Formula & Space group & Theory & Largest thickness-shear coupling k² [%] \\
\hline
Pb4Zr3SnO12 & Cm & ML-r²SCAN & 51.1 \\
Nb$_2$FePtGe$_2$ & I-42d, #122 & ML-r²SCAN & 2.4 \\
Li$_2$AcBS$_4$ & I-42m, #121 & ML-r²SCAN & 4.0 \\
BaSrMgSbAs & Cmc2$_1$, #36 & ML-r²SCAN+rVV10 and r²SCAN & 7.2 \\